Estimates from a network trained on simulations for possibly hypothetical materials:

[ML-r²SCAN+rVV10 with HSE06 band edges] TbHg(100) (Pm3̄m) on a tellurium dioxide (100) (P4₁2₁2) substrate (remark: this method failed a lab check; 4f levels left out): ΦBn = 1.3 eV
[ML-r²SCAN+rVV10] a-Al₀.₈₁Ta₀.₁₉O₁.₆₉ (remark: a learned potential made the glass): tensile modulus = 147 GPa
[ML-r²SCAN+rVV10] K4CeAc3Se8 [I-4]: CBM effective mass = 27 m_0
[ML-r²SCAN+rVV10] film of scandium trialuminide (111) on baddeleyite-type hafnium oxide (111) (remark: this method failed a lab check): work of separation W_sep = 1.1 J/m²
[ML-HSE06 + SOC] InAlP (In content 31.25%)/aluminum nitride heterostructure, coherently strained to (001)-oriented GaAs (remark: this method failed a lab check): conduction band discontinuity ΔEc (positive if higher in AlN) = 0.9 eV
[ML-r²SCAN+rVV10 with HSE06 band edges] Ru(0001) on LaScO3(100) (orthorhombic perovskite structure): ΦBn = 2.4 eV
[ML-r2SCAN meta-GGA] Ni5Ga3 on CdS(0001): interfacial energy per unit area (γ_int) = 0.9 J/m²
[ML-r2SCAN meta-GGA] Sr₃Ru₂ [R3̄, #148]: formation energy from the elements = 0.1 eV atom⁻¹
[an ML model of a learned potential] amorphous As84Al9Ta7 oxide: density ρ = 3.8 g/cm^3
[ML-r²SCAN+rVV10] amorphous As56La17Se27 (remark: a learned potential made the glass): density ρ = 5.2 g/cm^3
[ML-r²SCAN+rVV10] MgSe(100) slab [I4₁md, #109]: ionization potential (IP) = 6.1 eV
[ML-r²SCAN with HSE06 band edges] WIr on SiGe(001) (remark: this method failed a lab check): ΦBn = 0.7 eV
[ML-r2SCAN meta-GGA] Sn6GeO8 [P63mc], (11-20) surface: H adsorption energy (r2SCAN) = 0.2 eV
[ML-r2SCAN meta-GGA] Zn₃Al₂SeTe₅ [R3, #146]: optical dielectric constant = 7.2
[ML-r²SCAN+rVV10] amorphous Ti64Si15La11Nb10 oxide (remark: a learned potential made the glass): density ρ = 4.1 g/cm^3
[ML-r2SCAN meta-GGA] Ti₁₄VZnGa₁₄Si₇ [P3m1, #156]: shear modulus G = 85 GPa
[ML-r²SCAN with HSE06 band edges] interface between Y₅Si₃ and gallium nitride (101̄0) (remark: this method failed a lab check): ΦBn = 0.9 eV
[ML-r2SCAN meta-GGA] largely disordered AuSr in contact with a-Al₂O₃ (remark: a learned potential made the glass): work of separation W_sep without relaxation = 2.4 J/m²
[ML-r²SCAN+rVV10] Nb₄ZnGa₂Cu₂Te₉S₃ [P1̄, #2]: directionally averaged lattice thermal conductivity κl at 300 K for a monoisotopic composition (Peierls–Boltzmann equation, r2SCAN) = 5 W/(m·K)
[ML-HSE06 + SOC] InGaSb (In content 68.75%)/In₀.₅₆₂₅Al₀.₃₇₅Ga₀.₀₆₂₅Sb heterostructure, coherently strained to (001)-oriented In₀.₈₇₅Al₀.₁₂₅Sb (remark: this method failed a lab check): conduction band discontinuity ΔEc (positive if higher in In₀.₅₆₂₅Al₀.₃₇₅Ga₀.₀₆₂₅Sb) = 0.5 eV
[ML-r2SCAN meta-GGA] Sr₃Mn₂SiO₉(102) slab [I4̄, #82]: specific surface energy = 1.2 J/m²
[ML-r2SCAN meta-GGA] V₂Au [Pnma, #62]: bulk modulus = 140 GPa
[ML-r²SCAN+rVV10] Li₂B(101̄4) slab [R3m, #160]: E_vac − EF = 2.9 eV
[ML-r²SCAN+U] NaMg3RhS2O6 [P21]: mh = 4 m_0